Estimates from a network trained on simulations for real and hypothetical materials (not simulated directly):

We ran ML-DFT-r2SCAN on KY2InF10 [P21/m] (at 300 K) and found that its isotopically pure lattice thermal conductivity is 1.66 W/(m·K).

When Tl (0001)/InTaO4 (−111) is calculated with ML-r²SCAN+rVV10 with HSE06 band edges, the n-SBH is 1.86 eV.